Q: What does an ML model of a dielectric-dependent hybrid with spin–orbit coupling give for the BaHf₀.₂₅Ge₀.₇₅O₃–NaNbO₃ heterointerface grown on SrTiO₃(001) (remark: this method failed a lab check)?
A: The electron barrier from the first layer into the second is -0.57 eV.

Task: estimate the ML model of a dielectric-dependent hybrid with spin–orbit coupling result for the Na₀.₅Ag₀.₅NbO₃–NaSbO₃ heterointerface grown on Ca₀.₅Pb₀.₅Zr₀.₅Ge₀.₅O₃(001) (remark: this method failed a lab check).
Answer: electron barrier from the first layer into the second -0.77 eV

Task: estimate the ML model of a dielectric-dependent hybrid with spin–orbit coupling result for the PbTi₀.₂₅Ge₀.₇₅O₃–Ba₀.₅Pb₀.₅TiO₃ heterointerface grown on Ba₀.₅Ca₀.₅HfO₃(001) (remark: this method failed a lab check).
Answer: electron barrier from the first layer into the second 0.07 eV

Task: estimate the ML model of a dielectric-dependent hybrid with spin–orbit coupling result for the KNbO₃–SrZr₀.₂₅Ti₀.₇₅O₃ heterointerface grown on SrZrO₃(001) (remark: this method failed a lab check).
Answer: electron barrier from the first layer into the second 0.60 eV